# A fitted model's guesses (not first-principles results)

Within ML-r2SCAN+rVV10, a neutral O-site vacancy in radium vanadium oxide (Ra2VO3) [Immm] (oxygen chemical potential at its upper limit) is found to have an E_form of 6.0 eV.
gadolinium yttrium vanadium oxide (Gd3YV4O16) [C222] was studied in ML-r2SCAN+U, where its average electron effective mass equals 1.3 m₀.